Properties predicted by machine learning for known or invented materials (not simulated directly):

[ML-r2SCAN+rVV10] triclinic Ba2MgI6 (P-1): mean electron mass = 0.9 m_e
[ML-r²SCAN] cubic Er3In5O12 (Ia-3d): mean electron mass = 0.3 m_e
[ML-r2SCAN+rVV10] monoclinic K2Si2Se5 (C2/c): mean electron mass = 0.8 m_e
[ML-r2SCAN+rVV10] monoclinic Cs2TcF4Cl2 (C2/m): mean electron mass = 32 m_e
[ML-r2SCAN+rVV10] Fr3Cs2Hg4Pb6F25 (P2): mean electron mass = 1.1 m_e
[ML-r²SCAN] orthorhombic Hf(SeO4)2 (Pnma): mean electron mass = 0.7 m_e
[ML-r²SCAN] NdZr3F15 (C2): mean electron mass = 11 m_e
[ML-r²SCAN] monoclinic AuIn3O6 (P21): mean electron mass = 0.3 m_e
[ML-r2SCAN+U] trigonal Ti2WO6 (P-31m): mean electron mass = 1.4 m_e
[ML-r²SCAN] monoclinic Li2Ti4O9 (C2/m): mean electron mass = 4 m_e
[ML-r2SCAN+rVV10] Cs3AcYHfAgTe7 (P2/m): mean electron mass = 0.6 m_e
[ML-r2SCAN, without spin-orbit coupling, over all directions] Cs4Bi3O2F15 (P1): mean electron mass = 1.5 m_e
[ML-r²SCAN] tetragonal Rb4TiSe4 (I-42m): mean electron mass = 3 m_e
[ML-r²SCAN] tetragonal TlPaSiO5 (P-4): mean electron mass = 33 m_e
[ML-r2SCAN+rVV10] monoclinic C2H4O4S (P21/c): mean electron mass = 4 m_e
[ML-r2SCAN+U] Sb2CoMnO6 (C2/c): mean electron mass = 2.3 m_e